crystal, symmetry, theory, remark, ω_max(Γ) [cm^-1]
cubic ZnB2O4, "Fd-3m, no. 227", ML-PBEsol+U, without LO-TO splitting, 1058
tetragonal Li2TlGaO4, "I-42m, no. 121", ML-r2SCAN meta-GGA, without LO-TO splitting, 630
rhombohedral Na3Ta2Ag3Se2S6, "R3m, no. 160", ML-r2SCAN meta-GGA, without LO-TO splitting, 410
monoclinic KCu3WS4, "P2, no. 3", ML-r2SCAN meta-GGA, without LO-TO splitting, 446
tetragonal LiFeSe2, "I41/amd, no. 141", ML-r2SCAN meta-GGA, without LO-TO splitting, 282
CuAlSnS4, I-4, ML-r2SCAN meta-GGA, without LO-TO splitting, 429
tetragonal AgFe2GaSe4, "I-42m, no. 121", ML-r²SCAN+rVV10, without LO-TO splitting, 249
orthorhombic AgInO(SeO4), "Ibam, no. 72", ML-r2SCAN meta-GGA, without LO-TO splitting, 888
tetragonal Cr3O4, "I41/amd, no. 141", ML-r²SCAN+U, without LO-TO splitting, 663
triclinic Fe(SeO4)F, "P-1, no. 2", ML-r²SCAN+U, without LO-TO splitting, 944
orthorhombic Lu3Bi5O12, "P212121, no. 19", ML-r²SCAN+U, without LO-TO splitting, 662
monoclinic NaLiThS3, "P21/m, no. 11", ML-r²SCAN+rVV10, without LO-TO splitting, 396
Ga2IrSe3O12, P21/c, ML-r2SCAN meta-GGA, without LO-TO splitting, 891
orthorhombic SrSb6O16, "Amm2, no. 38", ML-r²SCANh, without LO-TO splitting, 889
Cs7Co4F15, P21/c, ML-r²SCAN+U, without LO-TO splitting, 475
tetragonal BiMnO(IrO4), "P-421m, no. 113", ML-r²SCAN+U, without LO-TO splitting, 710
Rb3Tl2PuO6, C2/m, ML-r2SCAN meta-GGA, without LO-TO splitting, 582
monoclinic Na3GaF6, "P21/c, no. 14", ML-r2SCAN meta-GGA, without LO-TO splitting, 539
CsDyS2, R-3m, ML-r2SCAN meta-GGA, without LO-TO splitting, 275
tetragonal FrCsS, "P4/nmm, no. 129", ML-r²SCAN+rVV10, without LO-TO splitting, 177
monoclinic LiHgZn3InS6, "C2, no. 5", ML-r²SCAN+rVV10, without LO-TO splitting, 375
monoclinic LaAuRuO4, "P2/c, no. 13", ML-r²SCAN+U, without LO-TO splitting, 689
tetragonal ordered CdTe0.75S0.25, "I-42m, no. 121", ML-r²SCAN+rVV10, without LO-TO splitting, 254
rhombohedral MnSbF2, "R-3m, no. 166", ML-r²SCAN+U, without LO-TO splitting, 347